Estimated by a model fitted to DFT

crystal & symmetry & system & method & remark & result \\
\hline
m-zirconium dioxide & - & carbon–barium complex (C_O–Ba_Zr) & estimated HSE & - & binding energy (positive if they attract) (Ba_Zr(-2) + C_O(-2) → Ba_Zr–C_O(-4)) -1.47 eV \\
m-hafnia & - & chromium–tantalum complex (Cr_i–Ta_Hf) & surrogate HSE & shallow levels aren't counted & transition level below conduction band (+1/0) 1.4 eV \\
wurtzite aluminum nitride & - & zirconium–manganese complex (Zr_Al–Mn_Al) & ML-HSE & - & binding energy (positive if they attract) (Mn_Al(0) + Zr_Al(+1) → Mn_Al–Zr_Al(+1)) 0.22 eV \\
3C-silicon carbide & No. 216 & silicon–germanium complex (Si_i–Ge_Si) & ML-estimated HSE & - & binding energy (positive if they attract) (Ge_Si(0) + Si_i(+2) → Ge_Si–Si_i(+2)) -0.08 eV \\